Machine-learning estimates, not calculations

formula & symmetry & case & functional & binding energy (positive if they attract) (Sr_Ga(-1) + Be_i(+2) → Sr_Ga–Be_i(+1)) [eV] \\
\hline
wurtzite GaN & P63mc & complex of a Sr_Ga substitution and a Be interstitial & ML-HSE06 & 1.54 \\